Surrogate-model predictions

formula, theory, remark, work of separation [J/m²]
cubic ScRh3 (111) deposited on orthorhombic InVO4 (010), estimated r²SCAN+rVV10, this method failed a lab check: work of separation, 2.1
cubic TiN (100) deposited on tetragonal Mo2B (211), estimated r²SCAN+rVV10, -, 2.5
trigonal BaSb2O6 (11-20) deposited on triclinic HfZrO4 (110) [baddeleyite (110)], estimated r²SCAN+rVV10, -, 1.4
La(111) on GaN(11−20) (wurtzite structure), estimated r²SCAN+rVV10, this method failed its lab check, 2.5
trigonal ZrTe2 (0001) deposited on cubic V3Ge (111), estimated r²SCAN+rVV10, -, 2.2
hexagonal HfB2 (10-11) deposited on orthorhombic HfSi (110), estimated r²SCAN+rVV10, -, 2.9
tetragonal Ir3Si (101) deposited on cubic K (110), estimated r²SCAN+rVV10, -, 1.5
rhombohedral TeO3 (01-12) deposited on orthorhombic Ba2ZnBi2 (010), estimated r²SCAN+rVV10, -, 2.7